{"compound": "Cr2AgF7", "space_group": "P21/c", "method": "ML-DFT (r2SCAN)", "formation energy [eV atom⁻¹]": -2.72}
{"compound": "amorphous Bi₀.₆₄Si₀.₂Ti₀.₁₆O₁.₆₈", "method": "ML-r2SCAN+rVV10", "remark": "a learned potential made the glass", "density [g/cm3]": 7.00}
{"compound": "amorphous Ta56Si28La16 oxynitride with 16% N", "method": "ML-DFT (r2SCAN)", "remark": "a learned potential made the glass", "estimated band gap including tail states [eV]": 3.03}
{"compound": "amorphous Hf₀.₃₉Ta₀.₃Si₀.₃₁OxNy (N/(N+O) = 0.1)", "method": "ML-r2SCAN+rVV10", "remark": "a learned potential made the glass", "modulus of elasticity [GPa]": 108}
{"compound": "hexagonal lithium bismuth carbide (LiBi₂C)", "space_group": "P6/mmm, hexagonal", "method": "ML-r2SCAN+rVV10", "estimated band gap [eV]": 0.00}
{"compound": "PrAg2Al3", "space_group": "P6/mmm", "method": "ML-DFT (r2SCAN)", "ρ(300 K) [μΩ-cm]": 17.5}
{"compound": "orthorhombic potassium beryllium scandium sulfide (KBeScS₃)", "space_group": "Cmcm, orthorhombic", "method": "ML-DFT (r2SCAN)", "estimated band gap [eV]": 2.40}
{"compound": "orthorhombic lutetium gallium hafnium oxide (LuGaHfO₅)", "space_group": "Pnma, orthorhombic", "method": "ML-DFT (r2SCAN)", "modulus of rigidity (G) [GPa]": 75}